Surrogate-model predictions (not simulated directly).

We ran ML-r2SCAN meta-GGA on Pb₄Ti₃Hf₃O₁₆ [C2/m] and found that its energy separation between the two highest valence bands is 0.210 eV.

When TiCa₃Sr₃Se₈ [R3̄m] is calculated with ML-r2SCAN+rVV10, the energy separation between the two highest valence bands is 0.003 eV.